Estimated by a model fitted to DFT

Calculations on a film of hexagonal Si₃N₄(101̄0) on orthorhombic RuGa₂(111) with ML-estimated r²SCAN+rVV10 yield a work of separation of 2.18 J/m².

Calculations on a film of cubic Al(100) on cubic NdCd(110) with ML-estimated r²SCAN+rVV10 yield a work of separation of 1.89 J/m².

Calculations on a film of cubic Au(111) on cubic YPt₂(111) with ML-estimated r²SCAN+rVV10 yield a work of separation of 3.41 J/m².

With ML-estimated r²SCAN+rVV10, we obtain for a film of cubic TiC(100) on rhombohedral IrF₃(101̄1) (remark: this method failed a lab check: work of separation) a work of separation of 2.25 J/m².

Calculations on Cu(111) on top of MoSi₂(101) with ML-estimated r²SCAN+rVV10 (remark: this method has passed no lab check, and failed one on pairs that react) yield a work of separation of 3.49 J/m².

Calculations on a film of cubic Na(110) on monoclinic Ti₈Se₃(001) with ML-estimated r²SCAN+rVV10 yield a work of separation of 0.97 J/m².

Calculations on Pnma Nb2C(100) on P-3m1 Sm2O2S(01-11) with ML-estimated r²SCAN+rVV10 (remark: this method failed a lab check: work of separation) yield a work of separation of 2.16 J/m².

Calculations on Pd(001) on top of V₂O₅(001) with ML-estimated r²SCAN+rVV10 (remark: this method failed a lab check: a work of adhesion's change between two substrates) yield a work of separation of 0.98 J/m².